Compound & Symmetry & System & Method & Formation energy E_f [eV] \\
\hline
CuMoO3F2 & P21/m & neutral Mo vacancy, Mo-rich & ML-DFT-r2SCAN & 12.56 \\
cubic La2Pd6Be & Fm-3m & neutral Pd vacancy, Pd-rich & ML-DFT-r2SCAN & 1.43 \\